Machine-learning estimates, not calculations

Task: estimate the ML-estimated r2SCAN+rVV10 result for Fm3̄m Pd(110) deposited on Fm3̄m NaF(100) (remark: this method failed a lab check: work of separation).
Answer: work of separation 0.5 J/m²

Task: estimate the ML-estimated r2SCAN+rVV10 result for R3̄m Sr₂NI(101̄4) deposited on F4̄3m LuNiSb(110).
Answer: work of separation 0.9 J/m²